Properties predicted by machine learning for real and hypothetical materials (not first-principles results):

Task: estimate the ML-r2SCAN result for a neutral O-site vacancy (V$_{O}$) in X1-La$_2$SiO$_5$ (under oxygen-rich conditions).
Answer: change in net magnetic moment 0.00 Bohr magnetons

Q: What does ML-r2SCAN give for Sr$_4$RhSn$_8$ (Pmm2, orthorhombic)?
A: The crystallographic density D$_x$ is 5.96 g cm⁻³.